Machine-learning estimates for materials that may not exist (not first-principles results):

ML-HSE06 + spin-orbit coupling run on junction between In0.6875Al0.3125As and InAs0.625P0.375 grown on InAs(001) (remark: this method failed a lab check) finished: conduction band step from In0.6875Al0.3125As to InAs0.625P0.375 = -0.22 eV
ML-r2SCAN run on La6SeS2O15 (Pc) finished: effective mass of a hole (m*h) = 7.7 mₑ